Estimates, from a fitted model

# ML-estimated enthalpy of formation ΔH_f [eV per atom]; ML-estimated total thermal conductivity [W/(m K)]
Ba₅Bi₄: -1.1 0.65
Cl₆K₂Ni: -1.4 1.13
MnZnSb₂F₁₀: -2.5 0.82
LuMn₅ (No. 216): -0.11 5.6
PrGa₃: -0.61 22.1
RbSeN₃O₆: -0.53 1.11
Al2PtO4Br2: -2.0 5.0
Tl(RbS)₂: -0.9 0.75
La₄CdSb₂Se₁₀: -1.5 0.62
Rb3ZnH5: -0.30 1.62
Na₂H₂SO₅: -1.7 1.55
Pd₂Zr (No. 227): -0.75 13.7
Ba₄Tb₅Bi₂Co₂O₂₁: -2.7 1.48
ZrGe: -0.9 16.2
Eu₂Pt₂O₇: -2.0 6.7
Y3Al11: -0.40 28.0
Co₈Au: 0.03 66
YbIn₂ (No. 194): -0.49 9.2
TeH₈O₈: -1.0 1.74
Cs2KNdCl6 (Fm-3m): -2.5 0.73
LaAlAgH₇: -0.25 2.79
ScBr₃: -2.0 1.70
SmH₃: -0.61 5.3
Zn₂Ga₂P₄Pb₂O₁₉: -2.1 2.31